These calculated values have been blurred a little, so none is exact.

What does approximate r2SCAN+rVV10 with HSE06 band edges give for the Ev(Ga2AsP) - Ev(Se) of Se(10-10) covered by Ga2AsP(100) [zincblende (110)]? about -0.04 eV.
In approximate r2SCAN+rVV10 with HSE06 band edges, the Ev(AlP) - Ev(ZnS) associated with hexagonal ZnS(0001)B [4H polytype] covered by AlP(111)A is 0.44 eV.
The approximate r2SCAN+rVV10 with HSE06 band edges number for the Ev(K2S) - Ev(LaAlO3) of Fm-3m K2S(110) on Pm-3m LaAlO3(110) is about 1.3 eV.
The Ev(K2Te) - Ev(Ba2ZrS4) obtained with approximate r2SCAN+rVV10 with HSE06 band edges for Ba2ZrS4(001) covered by K2Te(111) is about -0.1 eV.
Going by approximate r2SCAN+rVV10 with HSE06 band edges, the Ev(MoTe2) - Ev(CdTe) for CdTe(111)B covered by hexagonal MoTe2(0001) should be -0.55 eV.
When P4/nmm LaOF(100) on Cc BiScO3(010) is treated with approximate r2SCAN+rVV10 with HSE06 band edges, the Ev(LaOF) - Ev(BiScO3) is 0.15 eV.
Checked the approximate r2SCAN+rVV10 with HSE06 band edges Ev(CuBS2) - Ev(SnO2) for I-42d CuBS2(103) on P42/mnm SnO2(101) and got about 2.17 eV.
Method: approximate r2SCAN+rVV10 with HSE06 band edges; property: Ev(La2O3) - Ev(P); structure: P(010) covered by cubic La2O3(110); value: -1.2 eV.
As for Fm-3m PbSe(100) on P41212 SiO2(001), the Ev(PbSe) - Ev(SiO2) with approximate r2SCAN+rVV10 with HSE06 band edges comes out at 4.10 eV.
